README: all listed values are machine-learned estimates of what the stated method would give and should not be cited as calculations or measurements. Some random noise has been added.

The ML-predicted r2SCAN interfacial segregation energy for the Pd interstitial located at the Ge(001)/amorphous Lu2O3 boundary (remark: an idealized interface; a learned potential made the glass) is -0.38 eV.
With the ML-predicted HSE06 functional, the defect-pair binding energy (all species neutral, positive for attraction) for the Cr interstitial immediately neighbouring the Mg_Si substitutional defect in Si works out to about 1.84 eV.
For reference, the ML-predicted HSE06 binding energy (neutral pair relative to its separate neutral parts, positive if bound) for a vacancy left by a missing O atom next to Ge occupying one Zr site in HfZrO4 is 0.9 eV.
Estimated binding energy (drop in energy from two distant neutral defects to one neutral pair) for a vacant Cu site and one Nb atom in an interstitial position on neighbouring sites in Cu2O (ML-predicted HSE06): 2.1 eV.
Density functional theory with ML-predicted HSE06 puts the binding energy (separated minus paired, all defects neutral) for germanium with As on the Ge sublattice sitting right next to Zn on the Ge sublattice at about 1.5 eV.
If you need the neutral-pair binding energy for Ru on a host lattice site next to a substitutional Ga atom in C, ML-predicted HSE06 gives about 0.0 eV.
For a system consisting of one Re atom in place of a host Ge atom in the first coordination shell of a single Bi atom replacing Si in SiGe, ordered as zinc blende (the real alloy is random), the ML-predicted HSE06 binding energy (neutral pair relative to its separate neutral parts, positive if bound) is 1.1 eV.
Next is Nb on the Si sublattice adjacent to interstitial Cu in SiGe, ordered as zinc blende (the real alloy is random), where ML-predicted HSE06 puts the binding energy (energy released when two neutral defects form a neutral pair) at 2.2 eV.
ML-predicted r2SCAN+rVV10 predicts the separation energy per unit area (after relaxation, impurity kept on the side that minimizes the energy) for the In(101)/zircon-type ScPO4(100) boundary decorated with Cl at a coverage of 0.92 ML (remark: this method failed a lab check: a work of adhesion's change between two substrates) to be 0.5 J/m2.
The bulk-to-interface segregation energy for interstitial O at the plane of contact between VRh and Ge(111) (remark: an idealized interface), according to ML-predicted r2SCAN, is -1.4 eV.
